AlAs1−xPx (x = 0.125)/AlAs interface, coherently strained to (001)-oriented Zn0.4375Cd0.5625Se by ML-HSE06 with spin–orbit coupling (remark: this method failed a lab check) → hole barrier from the first layer into the second 0.0 eV